Estimates, from a fitted model

For each compound: ML-estimated static dielectric constant; ML-estimated mean atomic volume [Å³ per atom]
TaFeNi₂O₆ = 17.9 10.35
Ba2Ho0.8Gd0.2NbCe0.018O6.036 = 40.7 15.07